Estimated by a model fitted to DFT

With ML-predicted HSE, we obtain for the vanadium interstitial adjacent to the hydrogen interstitial in monoclinic hafnium oxide (space group P21/c) (remark: shallow levels aren't counted) a (2+/3+) CTL above the VBM of 2.89 eV. Calculations on the N_O-S_O complex in wurtzite ZnO with ML-predicted HSE06 (remark: shallow levels aren't counted) yield a 0/-1 charge-state transition energy above the VBM of 1.61 eV. With ML-predicted HSE06, we obtain for the Zn_Al-Ni_i complex in wurtzite AlN (remark: shallow levels aren't counted) a +1/0 charge-state transition energy above the VBM of 1.84 eV. Calculations on F at an O site paired with a Zr_Hf substitution in HfZrO4 (space group Pc) (an ordered alloy) with surrogate HSE06 (remark: shallow levels aren't counted) yield a location of ε(+1/0) above the valence band edge of 5 eV. With ML-predicted HSE06, we obtain for P on Si's site next to a vacancy of C in 3C-SiC (space group F-43m) (remark: shallow levels aren't counted) a E(+2/+1) − E_VBM of 1.04 eV. Calculations on Si on Al's site next to interstitial Cu in θ-Al2O3 (space group C2/m) with ML-estimated HSE06 (remark: shallow levels aren't counted) yield a +2/0 thermodynamic level (from VBM) of 4.97 eV. With ML-HSE06, we obtain for Ga on O's site next to Nb on Zr's site in monoclinic ZrO2 (remark: shallow levels aren't counted) a +2/+1 thermodynamic level (from VBM) of 2.65 eV.